| Formula | Symmetry | Method | Ideal solar cell efficiency for a 0.5 μm thick absorber with direct absorption only [%] |
|---|---|---|---|
| rhombohedral Ni₃SiO₅ | R3̄, rhombohedral | ML-r2SCAN+U shifted to the HSE06 gap | 0.0 |
| In2GaAsSe2S4 | P1 | ML-r2SCAN+rVV10 shifted to the HSE06 gap | 10.9 |